Surrogate-model predictions

## monoclinic HfO2 (P21/c), interstitial Cu next to interstitial N
ML-estimated HSE06 results
association energy (> 0 is attractive) for Fermi level at the conduction band minimum: 0.13 eV

## HfZrO4 (Pc), Se on O's site next to W on Hf's site, an ordered alloy
ML-estimated HSE06 results
association energy (> 0 is attractive) for (Se<sub>O</sub>–W<sub>Hf</sub>) (q = +6) from Se<sub>O</sub> (q = +4) + W<sub>Hf</sub> (q = +2): -0.75 eV

## diamond cubic silicon, pair made of the Co interstitial and substitutional P (Co<sub>i</sub>–P<sub>Si</sub>)
surrogate HSE06 results
association energy (> 0 is attractive) for Fermi level in the middle of the gap: -0.53 eV

## wurtzite GaN (P63mc), S on N's site next to Ta on Ga's site
ML-HSE06 results
association energy (> 0 is attractive) for (S<sub>N</sub>–Ta<sub>Ga</sub>) (q = +1) from S<sub>N</sub> (q = +1) + Ta<sub>Ga</sub> (q = 0): 0.35 eV

## 4H-silicon carbide (#186), pair made of the Co interstitial and a F-for-C substitution (Co<sub>i</sub>–F<sub>C</sub>)
ML-predicted HSE06 results
association energy (> 0 is attractive) for (F<sub>C</sub>–Co<sub>i</sub>) (q = 0) from F<sub>C</sub> (q = 0) + Co<sub>i</sub> (q = 0): 2.41 eV

## m-zirconia, pair made of a W-for-Zr substitution and a Cl-for-O substitution (W<sub>Zr</sub>–Cl<sub>O</sub>)
estimated HSE06 results
association energy (> 0 is attractive) for (Cl<sub>O</sub>–W<sub>Zr</sub>) (q = 0) from Cl<sub>O</sub> (q = +1) + W<sub>Zr</sub> (q = -1): 0.8 eV

## α-alumina, pair made of the vanadium interstitial and a Zn-for-Al substitution
estimated HSE06 results
association energy (> 0 is attractive) for (Zn<sub>Al</sub>–vanadium<sub>i</sub>) (q = +1) from Zn<sub>Al</sub> (q = -1) + vanadium<sub>i</sub> (q = +2): 1.28 eV

## hexagonal boron nitride, pair made of a Ca-for-B substitution and a C-for-B substitution (Ca<sub>B</sub>–C<sub>B</sub>)
ML-HSE06 results
association energy (> 0 is attractive) for (C<sub>B</sub>–Ca<sub>B</sub>) (q = 0) from C<sub>B</sub> (q = +1) + Ca<sub>B</sub> (q = -1): 2.01 eV

## bixbyite In2O3 (Ia-3), Lu on In's site next to interstitial O
surrogate HSE06 results
association energy (> 0 is attractive) for (Lu<sub>In</sub>–O<sub>i</sub>) (q = -2) from Lu<sub>In</sub> (q = 0) + O<sub>i</sub> (q = -2): 0.47 eV

## zinc blende indium phosphide (#216), pair made of a N-for-P substitution and an As-for-In substitution (N<sub>P</sub>–As<sub>In</sub>)
ML-estimated HSE06 results
association energy (> 0 is attractive) for Fermi level in the middle of the gap: 0.38 eV